Estimates only: a machine-learned model predicted what each named method would give, and no value below is a calculation or measurement. Some random noise has been added.

With exchange and correlation described by estimated HSE06, the pairing energy (energy released on pairing) for neutral defects for H_Ge–H_i in zinc-blende Si0.5Ge0.5 (ordered mixed crystal) is 2.75 eV.
Modelling the TiAl (101)/BeAl2O4 (101) interface after the addition of B impurities at 8.8e14 cm⁻² (remark: this method failed a lab check: a work of adhesion's change between two substrates) with estimated r2SCAN+rVV10, one finds that the relaxed work of separation (impurity left on the energetically preferred surface) is 1.3 J m-2.
As for an aluminum-on-calcium substitution adjacent to a hydrogen interstitial in CaF₂ (Fm3̄m), the binding energy of the complex for neutral pair from neutral constituents (isolated defects minus complex) with estimated HSE06 comes out at 1.4 eV.
For Co in an interstitial position next to vanadium in an interstitial position in hafnon (HfSiO4), estimated HSE06 gives the binding energy E_b (positive = bound) for neutral pair from neutral constituents as 1.0 eV.
With exchange and correlation described by estimated r²SCAN, the segregation energy per dopant atom for Be on the Si sublattice at the interface between Al2Ti2O7 and Si (001) (remark: an idealized interface; a learned potential made the glass) is about -0.8 eV.
Method: estimated HSE06; property: binding energy Eb (neutral defects, positive means attraction); structure: a complex of Au at an interstitial site and Sc at an interstitial site in Si; value: 1.53 eV.
With estimated HSE06, the binding energy (positive if they attract) (between neutral defects) for a lithium interstitial defect paired with a bromine atom occupying a silicon lattice site in zinc-blende SiGe (compositionally ordered alloy) is about 1.1 eV.
